Values estimated by a neural network for known or invented materials:

ML-HSE06 predicts that tetragonal ordered Be₃Hg₀.₁₂₅Zn₀.₈₇₅O₄ (P4/mmm) has a predicted energy band gap of 3.52 eV. ML-HSE06 predicts that trigonal Cl₁₈PRb₃Ta₂ (P321) has a predicted energy band gap of 3.38 eV. ML-HSE06 predicts that KTlHg2Te4 (I-42m) has a predicted energy band gap of 0.40 eV. ML-HSE06 gives Ba24Sr7SnO32 (R3m) a predicted energy band gap of 2.67 eV. ML-HSE06 gives hexagonal Ga₁₁Pt₂ScYb (P6mm) a predicted energy band gap of 0.00 eV. ML-HSE06 predicts that tetragonal CIr₄O₁₂Si (I4̄) has a predicted energy band gap of 0.05 eV. ML-HSE06 gives monoclinic Br₆Cu₂MgRb₂ (P2₁/m) a predicted energy band gap of 3.34 eV. ML-DD-r²SCANH with spin-orbit coupling predicts that Ca2PbZrO6 (P21/c) has a predicted energy band gap of 4.56 eV. ML-HSE06 gives rhombohedral GaLa₃O₆ (R3̄) a predicted energy band gap of 5.38 eV. ML-HSE06 gives monoclinic S₈Sb₇ (C2/m) a predicted energy band gap of 0.00 eV. ML-HSE06 gives tetragonal CaO₆PbTi₂ (I4mm) a predicted energy band gap of 3.26 eV. ML-HSE06 predicts that triclinic ordered Zn₀.₈Cd₀.₁Hg₀.₁S (P1̄) has a predicted energy band gap of 2.67 eV. ML-GW (G0W0@r²SCAN) predicts that rhombohedral NiSiO₃ (nickel metasilicate) (R3̄) has a predicted energy band gap of 5.19 eV. ML-HSE06 predicts that orthorhombic IrLi₃O₃ (Immm) has a predicted energy band gap of 1.96 eV. ML-HSE06 predicts that C6H6N4 (P21/c) has a predicted energy band gap of 4.20 eV. ML-HSE06 predicts that monoclinic O₆Pt₂Zr (P2₁/c) has a predicted energy band gap of 2.43 eV.